Machine-learning estimates for possibly hypothetical materials:

[ML-DFT (r2SCAN)] Ba2MgPd9 [P4/mmm]: reflectance at a wavelength of 650 nm = 50.0 %